These calculated values have been blurred a little, so none is exact

Scandium incorporated on the silicon sublattice adjacent to magnesium incorporated on the silicon sublattice in 4H-carborundum (P63mc) was studied in approximate HSE06 hybrid DFT, where its binding energy for (Mg_Si–Sc_Si)′′′ formed from Mg_Si′′ + Sc_Si′ (energy cost of separating the pair) equals -1.07 eV.

Within approximate HSE06 hybrid DFT, lanthanum incorporated on the hafnium sublattice adjacent to boron incorporated on the silicon sublattice in hafnon (hafnium(IV) silicate) is found to have a binding energy for (B_Si–La_Hf)′′ formed from B_Si′ + La_Hf′ (energy cost of separating the pair) of 0.37 eV.